Properties predicted by machine learning for real and hypothetical materials

GaAs/Zn<sub>0.9375</sub>Mg<sub>0.0625</sub>S<sub>0.1875</sub>Se<sub>0.8125</sub> interface, strained to GaAs (001); ML-HSE06 + spin-orbit coupling (remark: this method failed a lab check); valence band offset of GaAs with respect to Zn<sub>0.9375</sub>Mg<sub>0.0625</sub>S<sub>0.1875</sub>Se<sub>0.8125</sub>: 1.0 eV